Machine-learning estimates, not calculations

orthorhombic Fe₃Al₂Si₄(010) on top of orthorhombic BaMgF₄(010) was studied in ML-estimated r2SCAN+rVV10 (remark: this method failed a lab check: work of separation), where its ideal work of separation (W_sep) equals 0.59 J m-2.

monoclinic Ni₃Sn₄(001) on top of hexagonal Ru(101̄1) was studied in ML-estimated r2SCAN+rVV10, where its ideal work of separation (W_sep) equals 3.51 J m-2.

hexagonal ScTe(101̄0) on top of cubic CoAl(110) was studied in ML-estimated r2SCAN+rVV10, where its ideal work of separation (W_sep) equals 1.31 J m-2.

Within ML-estimated r2SCAN+rVV10, Cmcm HfGe2(010) on Pm-3m HoTl(111) is found to have an ideal work of separation (W_sep) of 2.32 J m-2.

Im-3m V(100) on P4/mmm TiAlN2(110) [rock salt (100)] was studied in ML-estimated r2SCAN+rVV10, where its ideal work of separation (W_sep) equals 4.58 J m-2.

Sr(111) on CaZrO3(001) (orthorhombic perovskite structure) was studied in ML-estimated r2SCAN+rVV10 (remark: this method failed a lab check: a work of adhesion's change between two substrates), where its separation work equals 0.75 J m-2.

pyrite CoS₂(100) on top of cubic ZnAl₂O₄(100) was studied in ML-estimated r2SCAN+rVV10 (remark: this method failed a lab check: work of separation), where its ideal work of separation (W_sep) equals 1.52 J m-2.

Within ML-estimated r2SCAN+rVV10, hexagonal NbN(101̄1) on top of 3C-Ag(110) is found to have an ideal work of separation (W_sep) of 2.54 J m-2.